# Output of a DFT surrogate for possibly hypothetical materials (not first-principles results)

compound & space group & system & method & result \\
\hline
Mn2Ni(PO4)3 & C2/c & - & ML-r²SCAN+U & mh* 2.97 m_e \\
C12H16Cs2N12O16Cd & C2/m, No. 12 & - & ML-r²SCAN+rVV10 & mh* 18.4 m_e \\
K2AcPuS4 & P2/m & - & ML-r²SCAN+rVV10, without spin-orbit coupling, averaged at 300 K, over all directions & mean hole effective mass mh* 2.48 m_e \\
BaGa2Te3S & P1, No. 1 & - & ML-r²SCAN+rVV10 & mh* 0.66 m_e \\
B17H16O5 & P-3, No. 147 & - & ML-r²SCAN+rVV10 & mh* 11.9 m_e \\
Rb3MgMn2F9 & P-3m1, No. 164 & - & ML-r²SCAN+U & mh* 29.3 m_e \\
HfGeSe4 & Cmc2_1, No. 36 & - & ML-r²SCAN+rVV10 & mh* 0.55 m_e \\
Mg2InOF5 & Pmn2_1, No. 31 & - & ML-r²SCAN+rVV10, averaged at 300 K & mean hole effective mass mh* 8.0 m_e \\
Mg3AlP3 & P-1, No. 2 & - & ML-r²SCAN+rVV10 & mh* 0.90 m_e \\
FrBiBr4 & I4/mcm, No. 140 & - & ML-r²SCAN & mh* 4.5 m_e \\
Tl2InBr3 & R-3c, No. 167 & - & ML-r²SCAN+rVV10 & mh* 0.39 m_e \\
BiGaIn2Se6 & C2/c & - & ML-r²SCAN+rVV10 & mh* 1.34 m_e \\
RhCsF5 & P-1, No. 2 & - & ML-r²SCAN & mh* 17.5 m_e \\
HInSi2O6 & C2/c, No. 15 & - & ML-r²SCAN & mh* 4.5 m_e \\
Ni5Bi17O23(PO4)5 & Cm & - & ML-r²SCAN & mh* 7.3 m_e \\
FrAuI2 & R-3m, No. 166 & - & ML-r²SCAN+rVV10 & mh* 1.96 m_e \\
Ca4SrO5 & R-3m, No. 166 & - & ML-r²SCAN+rVV10, averaged at 300 K & mean hole effective mass mh* 1.70 m_e \\
C14H8CuN4S2 & C2/c, No. 15 & - & ML-r²SCAN+rVV10 & mh* 10.6 m_e \\
ScSb4PO14 & P21 & - & ML-r²SCAN & mh* 7.4 m_e \\
SrZnS2 & Pnma, No. 62 & - & ML-r²SCAN, averaged at 300 K, over all directions & mean hole effective mass mh* 1.02 m_e \\
NaBaNbSe4 & P21/m & - & ML-r²SCAN & mh* 1.04 m_e \\
Se11H17BrO3 & P1 & - & ML-r²SCAN+rVV10 & mh* 4.4 m_e \\
BaSr3Hf2Zn2Te4S4 & C2, No. 5 & carriers: holes & ML-HSE06 with spin-orbit coupling where it matters, averaged at 300 K, over all directions & HSE06 mean hole effective mass mh* 0.52 m_e \\
Ra4Ca3Zn2Te3O18 & P2_1, No. 4 & - & ML-r²SCAN & mh* 6.3 m_e \\